Compound  Theory  Remark  ΔE_form [eV per atom]
amorphous Ta43Hf35Si22 oxide  ML-r²SCAN+rVV10  a learned potential made the glass  -3.2
a-Al32.7Zn6.1Si2O59.2  ML-r²SCAN+rVV10  a learned potential made the glass  -3.0
amorphous Cu84La10Ta6 oxide  ML-r²SCAN+rVV10  a learned potential made the glass  -1.6
iron-cobalt-boron metallic glass (55 at.% Fe, 28 at.% Co and 17 at.% B)  ML-DFT-r2SCAN  a learned potential made the glass  0.0
amorphous Ge30Te16Se54  ML-r²SCAN+rVV10  a learned potential made the glass  -0.1
a-Sn17.9Si7Al5.3La4.9O65  ML-r²SCAN+rVV10  a learned potential made the glass  -2.4
a-Al23.5Si12.3Zr1.5O62.8  ML-r²SCAN+rVV10  a learned potential made the glass  -3.1
amorphous Hf61W28Y11 oxide  ML-r²SCAN+rVV10  a learned potential made the glass  -3.2
amorphous Ta73Sb14Al13 oxide  ML-r²SCAN+rVV10  a learned potential made the glass  -2.9
calcium-nickel metallic glass (53 at.% Ca and 47 at.% Ni)  ML-DFT-r2SCAN  a learned potential made the glass  0.0
a-Hf17.6Pb9.9Ge9.2O63.4  ML-r²SCAN+rVV10  a learned potential made the glass  -2.7
amorphous As42Sb12Te46  ML-r²SCAN+rVV10  a learned potential made the glass  0.1
amorphous Co73Hf17Ti10 oxide  ML-r²SCAN+rVV10  a learned potential made the glass  -2.3
a-B16.8La12.6Ti8.8O61.8  ML-r²SCAN+rVV10  a learned potential made the glass  -3.2
nickel-calcium metallic glass (73 at.% Ni and 27 at.% Ca)  ML-DFT-r2SCAN  a learned potential made the glass  0.0
amorphous W62Ir38  ML-DFT-r2SCAN  a learned potential made the glass  0.1
a-In24.3Sn10.5Ge2.6O62.6  ML-r²SCAN+rVV10  a learned potential made the glass  -1.8
a-Ti21.2Nb8.2Ta2.2O68.4  ML-r²SCAN+rVV10  a learned potential made the glass  -3.2
a-Al25.2Te8.9Nb3O63  ML-r²SCAN+rVV10  a learned potential made the glass  -2.6
a-Al22.6Zn21.7O55.7  ML-r²SCAN+rVV10  a learned potential made the glass  -2.5
amorphous Si₀.₄₂Zr₀.₃₄B₀.₂₄O₁.₈₈  ML-r²SCAN+rVV10  a learned potential made the glass  -3.1
amorphous S13Se87  ML-r²SCAN+rVV10  a learned potential made the glass  0.1
amorphous Fe64B22Hf14  ML-DFT-r2SCAN  a learned potential made the glass  -0.1
amorphous silicon-tellurium (59 at.% Si and 41 at.% Te)  ML-r²SCAN+rVV10  a learned potential made the glass  0.1
a-Si21.7Al11.4B2.5O64.3  ML-r²SCAN+rVV10  a learned potential made the glass  -3.0
amorphous Bi51Ge49 oxide  ML-r²SCAN+rVV10  a learned potential made the glass  -1.5
a-Sc26.4Zr11.3O62.3  ML-r²SCAN+rVV10  a learned potential made the glass  -3.7
a-Al29.4Ge8.8O61.8  ML-r²SCAN+rVV10  a learned potential made the glass  -2.8
a-La12.8Hf12.8Ti9.9O64.5  ML-r²SCAN+rVV10  a learned potential made the glass  -3.7
a-Al14.5Ti14.1Sc8.6O62.8  ML-r²SCAN+rVV10  a learned potential made the glass  -3.4
amorphous Zr64H25N11 at 2.355 g/cm³  ML-r²SCAN+rVV10  a learned potential made the glass  -0.5
a-In38.2Al7.3O27.3N27.3  ML-r²SCAN+rVV10  a learned potential made the glass  -1.2